Surrogate-model predictions

estimated hybrid DFT (HSE06) predicts that interstitial F complexed with interstitial vanadium in β-gallium sesquioxide (C2/m, no. 12) (remark: shallow levels aren't counted) has a (+/0) CTL above the VBM of 3.58 eV. ML-HSE06 predicts that the 1NN complex of Be at a site normally held by Si with one Ge atom in place of a host C atom in β-SiC (remark: shallow levels aren't counted) has a +1/0 ionization level above the VBM of 0.42 eV. ML-estimated HSE06 predicts that Mo on B's site next to Y on B's site in cubic BN has a binding energy (positive if they attract) (between neutral defects) of 0.61 eV. estimated HSE06 gives a P atom occupying a Si site next to Se on the N site in β-Si3N4 a complex binding energy for total charge -2 of 2.44 eV. estimated r2SCAN predicts that the Cl_F–V_F complex in charge state +1 in CaF2 (fluorite-type) has a migration energy of 1.88 eV. ML-HSE06 gives beryllium in place of one zirconium atom paired with titanium substituting for zirconium in monoclinic ZrO2 (P21/c) an energy released by the reaction Be_Zr(0) + Ti_Zr(0) → Be_Zr–Ti_Zr(0) of 0.42 eV. estimated HSE06 predicts that a single Ni atom replacing Ge paired with Ru substituting for Ge at nearest-neighbour distance in SiGe, ordered as zinc blende (the real alloy is random) (remark: shallow levels aren't counted) has a 0/-1 thermodynamic level (from VBM) of 0.9 eV. ML-r2SCAN predicts that Be interstitial, q = +2 in C (diamond-cubic) has an activation energy for migration of 1.12 eV. surrogate HSE06 gives Lu occupying one Hf site directly beside substitutional Li on the Hf site in polar orthorhombic HfO2 an energy gain upon Li_Hf(+1) + Lu_Hf(0) → Li_Hf–Lu_Hf(+1) of 1.02 eV. ML-estimated r2SCAN predicts that S_Si bound to a nearest-neighbour Si vacancy in NiSi2 (Fm-3m) (fluorite-type) has an energy barrier for diffusion (excluding formation) of 1.55 eV. ML-predicted HSE06 gives a complex of a Ge_Ga substitution and Ta at a Ga site in wurtzite GaN (P63mc) (remark: shallow levels aren't counted) a position of the +3/+2 level above the VBM of 2.04 eV. ML-predicted HSE06 predicts that Ga in place of one Mo atom beside B on the Mo site in 2H-MoS2 has a binding energy (positive if they attract) (B_Mo(0) + Ga_Mo(0) → B_Mo–Ga_Mo(0)) of 0.82 eV. ML-HSE06 gives the Fe_Be substitutional defect paired with one H atom in an interstitial position at nearest-neighbour distance in wurtzite BeO a fixed-charge binding energy for Fe_Be(-1) + H_i(-1) → Fe_Be–H_i(-2) of 0.13 eV. ML-HSE06 gives the Zr-on-Al substitution in the first coordination shell of an interstitial C atom in α-Al2O3 (remark: shallow levels aren't counted) a distance of the 0/-1 level below the conduction band of 3.34 eV. ML-HSE06 gives the Ag_In substitutional defect as a nearest neighbour of Na at an interstitial site in CuAu-type InGaAs2 (an ordered alloy) a binding energy (positive if they attract) (Ag_In(-1) + Na_i(+1) → Ag_In–Na_i(0)) of 0.47 eV. ML-estimated HSE06 gives a Ca_Si substitution beside aluminum substituting for silicon in orthorhombic Si2N2O a binding energy of the -3 complex of -1.47 eV. ML-predicted HSE06 predicts that substitutional Cu on the Ga site with substitutional Na on the Ga site as its nearest neighbour in zinc-blende GaSb (F-43m) has a fixed-charge binding energy (q = -3) of -0.25 eV. surrogate HSE06 predicts that one W atom in place of a host Hf atom with one As atom in place of a host O atom as its nearest neighbour in Hf0.5Zr0.5O2 in hafnia's polar orthorhombic form, with Hf and Zr in alternate (001) planes (remark: shallow levels aren't counted) has a transition level for -4/-5 relative to the VBM of 5.5 eV. ML-HSE06 predicts that the Sc_In-Co_i pair in bixbyite In2O3 (Ia-3) has a charge-neutral pair binding energy of 0.15 eV. ML-predicted HSE06 gives Zn at a site normally held by Y in the first coordination shell of Fe occupying one Y site in bixbyite Y2O3 a binding energy (positive if they attract) (Fe_Y(-2) + Zn_Y(-1) → Fe_Y–Zn_Y(-3)) of -0.12 eV. estimated HSE06 predicts that the nearest-neighbour pair of As substituting for O and one Co atom in an interstitial position in Cu2O (Pn-3m) has a binding energy when E_F lies at the valence band's top of 0.74 eV. ML-predicted HSE06 gives the +1 state of N_As–V_As pair in AlAs (F-43m) (zinc-blende) an activation energy for migration of 2.73 eV. ML-estimated r2SCAN predicts that Au on C moving with a neighbouring V_C in TaC (Fm-3m) (rock-salt) has a migration barrier of 4.02 eV. ML-predicted r2SCAN gives mobile interstitial Ga [0] in ZnTe (zinc-blende) a diffusion barrier of 0.93 eV. ML-predicted r2SCAN gives S interstitial in charge state 0 in SnO (tetragonal) a diffusion barrier of 0.85 eV. surrogate r2SCAN predicts that Ga hopping via vacancies in Pt (Fm-3m) (fcc, on Pt's site, paired with a vacancy of Pt) has a migration enthalpy of 1.25 eV. ML-r2SCAN gives Ru_int [+1] in ZnO (P63mc) (wurtzite) a migration barrier of 0.85 eV. ML-HSE06 gives the nearest-neighbour pair of Hf substituting for Ti and Nb occupying one Ti site in rutile (TiO2) a binding energy for E_F pinned at mid-gap of -0.04 eV. ML-HSE06 gives a nearest-neighbor pair of silicon replacing an indium atom and manganese on the indium site in zinc-blende InP (F-43m) a defect-pair binding energy for Mn_In(-1) + Si_In(+1) → Mn_In–Si_In(0) of 0.3 eV. estimated HSE06 gives As on the Si sublattice paired with Li at a site normally held by Si at nearest-neighbour distance in α-quartz SiO2 a binding energy for E_F pinned at mid-gap of 3.23 eV. ML-estimated r2SCAN predicts that Co migration by the interstitial mechanism in ZnSe (F-43m) (zinc-blende, charge +1) has a long-range migration barrier of 0.46 eV. ML-estimated HSE06 predicts that the Mn_i-Na_i complex in silicon has a binding energy of the pair in charge state 0 of 0.35 eV.